ML-r²SCAN predicts that Pr3Si2S8Br (C2/c, No. 15) has a clamped-ion permittivity ε_∞ computed with the r2SCAN functional of 5.6.
ML-r²SCAN gives amorphous Al51Lu49 oxide (remark: a learned potential made the glass) a low-frequency dielectric constant of 12.